Machine-learning estimates, not calculations

compound; theory; remark; work of separation [J/m²]
cubic ZrB₁₂(100)/scheelite-type CaZnF₄(001); surrogate r²SCAN+rVV10; this method failed a lab check: work of separation; 1.26
Fm-3m Al(111) on Fm-3m Rh(111); surrogate r²SCAN+rVV10; -; 4.84
trigonal HfTe₂(0001)/monoclinic As₂Te₃(100); surrogate r²SCAN+rVV10; this method failed a lab check: work of separation; 0.21
Fm-3m Co2MnSi(111) on R-3m Al4C3(0001); surrogate r²SCAN+rVV10; this method failed a lab check: work of separation; 2.22
Pd(001) on top of cubic perovskite-type SrVO₃(110); surrogate r²SCAN+rVV10; this method has passed no lab check, and failed one on pairs that react; 1.39
Al(001) on top of rock salt-type TiC(001); surrogate r²SCAN+rVV10; this method has passed no lab check, and failed one on pairs that react; 1.97
high-temperature hexagonal BaAl₂O₄(0001)/trigonal MgAl₂C₂(0001); surrogate r²SCAN+rVV10; -; 1.72
F-43m SiC(100) on Pnma GaO2H(100); surrogate r²SCAN+rVV10; -; 4.46
inverse perovskite Ti₃InN(111)/cubic InP(110); surrogate r²SCAN+rVV10; this method failed a lab check: work of separation; 2.35
D0a Cu₃Al(100)/tetragonal VNi₃(112); surrogate r²SCAN+rVV10; -; 4.51
cubic LaMg(110)/orthorhombic LaInO₃(110); surrogate r²SCAN+rVV10; this method failed a lab check: work of separation; 2.62
cubic ScPtSb(110)/cubic Rb₃AuO(110); surrogate r²SCAN+rVV10; -; 1
Fm-3m Cu(111) on Pnma BaI2(001); surrogate r²SCAN+rVV10; this method failed a lab check: work of separation; 0.66
R32 Ni3S2(01-12) on P6/mmm HfB2(0001); surrogate r²SCAN+rVV10; -; 4.21
Fd-3m YIr2(111) on P42/mnm RuO2(101); surrogate r²SCAN+rVV10; -; 4
face-centered cubic Rh(100)/orthorhombic SrCO₃(101); surrogate r²SCAN+rVV10; this method failed a lab check: work of separation; 0.81